Formula, Space group, Theory, Hole density of states mass [m_e]
SnAsIO6, "P-31c, no. 163", ML-r²SCAN, 6.7